crystal; method; remark; work of interfacial separation [J m-2]
Fm-3m VN(100) on P63/mmc CaIn2P2(10-10), fit 2; ML-r²SCAN+rVV10; this method failed a lab check; 0.64
orthorhombic ScGe(010) on a monoclinic GaTe(20-1) substrate; ML-r²SCAN+rVV10; this method failed a lab check; 0.61
cubic FeNi3(111) on a rhombohedral YOF(0001) substrate; ML-r²SCAN+rVV10; this method failed a lab check; 0.53
cubic GaP(100) on an orthorhombic Au2O3(110) substrate; ML-r²SCAN+rVV10; this method failed a lab check; 3.73
Pm-3m Rb3AuO(110) on P63mc CdSe(10-10); ML-r²SCAN+rVV10; this method failed a lab check; 0.52
hexagonal CaTa4O11(11-20) on a cubic InP(100) substrate; ML-r²SCAN+rVV10; this method failed a lab check; 0.98
Pm-3m Ti3AlN(111) on F-43m InSb(111)A; ML-r²SCAN+rVV10; this method failed a lab check; 2.37
body-centered cubic Li(100) on a monoclinic LuNbO4(010) substrate; ML-r²SCAN+rVV10; this method failed a lab check; 0.94
rhombohedral Al2O3(0001) on an orthorhombic Ag2BaSnSe4(010) substrate; ML-r²SCAN+rVV10; this method failed a lab check; 0.58
orthorhombic GeSe(001) on a cubic BaS(100) substrate, lattice match 2; ML-r²SCAN+rVV10; this method failed a lab check; 0.44
Pnma HfSi(001) on I-42d CdGeAs2(101); ML-r²SCAN+rVV10; this method failed a lab check; 1.57
cubic NbC(100) on a cubic TaN(100) substrate, lattice match 2; ML-r²SCAN+rVV10; this method failed a lab check; 2.97
hexagonal close-packed Os(0001) on a rhombohedral Ba3As2O8(0001) substrate; ML-r²SCAN+rVV10; this method failed a lab check; 0.56
fcc Cu(100) on a tetragonal Ba2CaWO6(110) substrate; ML-r²SCAN+rVV10; this method failed a lab check; 1.14
Fd-3m YNi2(100) on Pm-3m ScF3(100); ML-r²SCAN+rVV10; this method failed a lab check; 1.29
I4/mcm Ba3SiO5(112) on P42/mnm TiO2(110); ML-r²SCAN+rVV10; this method failed a lab check; 0.92